ML estimates for real and hypothetical materials.

With ML-r2SCAN, we obtain for Ba₃Nb₅As₂N₆ in #6 a formation energy of -1.2 eV/atom.
With ML-r2SCAN+rVV10, we obtain for RbIn3O5 in C2/m a formation energy of -1.8 eV/atom.
Calculations on Ga₂Te₃ in #63 with ML-r2SCAN+rVV10 yield a formation energy of -0.3 eV/atom.
With ML-rev-vdW-DF2, we obtain for ordered Sn₀.₇₅Ge₀.₂₅Br₂ in #166 a formation energy of -0.7 eV/atom.